A fitted model's guesses for possibly hypothetical materials:

Calculations on the MgRu4Sc3 (211) surface [No. 229] with ML-r²SCAN yield a vacuum work function of 3.65 eV.

With ML-r²SCAN, we obtain for Nd2WO6 [C2/c] an average linear thermal expansion coefficient at 300 K of 9.2 ppm/K.

With ML-r²SCAN, we obtain for Cs7IrSi8 [No. 2] a valence-band hole effective mass of 3.5 m₀.

With ML-r²SCAN, we obtain for Na24Tb5 [No. 217] a ΔE_f of 0.06 eV atom⁻¹.

With ML-r²SCAN, we obtain for Ca8MnSn2 [No. 12] a plasma frequency of 1.54 eV.

With ML-r2SCAN+rVV10, we obtain for ZnGa2O4(110) [Fd-3m] covered by ScB12(110) [Fm-3m] (remark: this method failed a lab check) an interfacial work of separation of 2.67 J/m2.

With ML-r2SCAN+rVV10, we obtain for Cu3DyS9Th3 [No. 5] an isotopically pure average lattice thermal conductivity at 300 K (r2SCAN, BTE) of 1.33 W/m·K.

With ML-r2SCAN+rVV10 with HSE06 band edges, we obtain for GeS(100) [Pnma] contacted by V2AlC(0001) [P6_3/mmc] (remark: this method failed a lab check) an n-type SBH of 0.53 eV.

With an ML model of a dielectric-dependent hybrid + spin-orbit coupling, we obtain for the SrHfO3/CaSnO3 heterojunction grown on KTaO3(001) (remark: this method failed a lab check) a valence band discontinuity ΔE_v (positive if higher in SrHfO3) of 0.30 eV.

With ML-r2SCAN+rVV10 with HSE06 band edges, we obtain for monolayer antimonene supported on AuAl2(111) (remark: this method failed a lab check) an n-type SBH of 0.73 eV.

With ML-r2SCAN+rVV10 with HSE06 band edges, we obtain for the Mg2Si(110) [Fm-3m]/HfO2(100) [P4_2/nmc] interface a valence band discontinuity ΔE_v (positive if higher in Mg2Si) of 4.62 eV.

Calculations on P63/mmc Ti3SiC2(0001) on P-3m1 La2O2S(0001) with ML-r2SCAN+rVV10 with HSE06 band edges (remark: this method failed a lab check) yield an n-type SBH of 0.49 eV.

Calculations on non-crystalline Nb2O5-TiO2-TeO2 (molar ratio 37:39.7:23.3) with ML-r2SCAN+rVV10 (remark: a learned potential made the glass) yield a Young's modulus (Y) of 76 GPa.

Calculations on CaHBr (2L) with ML-r2SCAN+rVV10 (remark: this method failed a lab check) yield a work of adhesion of 0.278 J/m2.

Calculations on C5Ga3NRh6Sr3Ti6 [No. 160] with ML-HSE yield a predicted VBM–CBM gap of 0.00 eV.

With ML-r2SCAN+rVV10, we obtain for Mo3S16Se8W9 [No. 15] a valence-band hole effective mass of 0.94 m₀.

Calculations on the SiGe (59.375% Ge)/Si heterojunction grown on Si0.53125Ge0.46875(001) with ML-HSE06 + spin-orbit coupling (remark: this method failed a lab check) yield a valence band discontinuity ΔE_v (positive if higher in Si0.40625Ge0.59375) of 0.38 eV.

With ML-r²SCAN, we obtain for Ge2PtY [No. 71] an elastic shear modulus of 58 GPa.

Calculations on amorphous Te17Se83 with ML-r2SCAN+D3 (remark: a learned potential made the glass) yield a formation energy E_f of 0.09 eV atom⁻¹.

With ML-r²SCAN, we obtain for BaCSn [No. 63] a predicted VBM–CBM gap of 0.00 eV.

With ML-r2SCAN+rVV10 with HSE06 band edges, we obtain for monolayer TiS3 supported on NiTe2 (remark: this method failed a lab check) an n-type SBH of 0.31 eV.

With ML-r²SCAN, we obtain for AuRe deposited on amorphous Al2O3 (remark: a learned potential made the glass) an unrelaxed W_ad of 0.54 J/m2.

With ML-r2SCAN with HSE06's shift, we obtain for non-crystalline Ag85Te15 (remark: a learned potential made the glass; this method failed a lab check) a predicted Tauc gap of 1.75 eV.

With ML-r²SCAN, we obtain for Ca2HO5Ta [No. 2] a m_e* of 1.90 m₀.

Calculations on LaLi2NpO2Se2 [No. 122] with ML-r²SCAN yield an isotopically pure average lattice thermal conductivity at 300 K (r2SCAN, BTE) of 3.5 W/m·K.

With ML-r2SCAN on a learned potential's paths, we obtain for migration of the O vacancy in wolframite-type InNbO4 (ion charge: -2, path: the easiest) an activation energy for migration of 1.12 eV.

Calculations on CuF [No. 70] with ML-r²SCAN (remark: without LO-TO splitting) yield a highest-frequency Γ mode without LO–TO splitting of 475 cm-1.

With ML-HSE, we obtain for Bi2CrS4 [No. 12] a predicted VBM–CBM gap of 0.88 eV.

Calculations on Sc3Cd deposited on amorphous Al2O3, with 7 interfacial O atoms per nm² with ML-r²SCAN (remark: a learned potential made the glass; this method failed a lab check) yield an effective work function (EWF) of 3.27 eV.

Calculations on Cl3Dy4Ga3Hg3O28Si2 [No. 2] with ML-r²SCAN yield a valence-band hole effective mass of 10.6 m₀.

With ML-r²SCAN, we obtain for Ag2InSn [No. 38] an elastic shear modulus of 15.4 GPa.

With ML-r2SCAN+rVV10, we obtain for non-crystalline SnO2-SiO2-Ga2O3 (molar ratio 66:30.9:3.1) (remark: a learned potential made the glass) a material density of 5.12 g/cc.